Estimated by a model fitted to DFT

ML-predicted r2SCAN+rVV10 gives Cmcm CrB(010) on Pnma Sn2S3(001) (remark: this method failed a lab check: work of separation) an ideal work of separation of 2.4 J/m^2.

ML-predicted r2SCAN+rVV10 gives a film of marcasite-type CuSe2 (010) on trigonal MgCl2 (0001) (remark: this method failed a lab check: work of separation) an ideal work of separation of 0.2 J/m^2.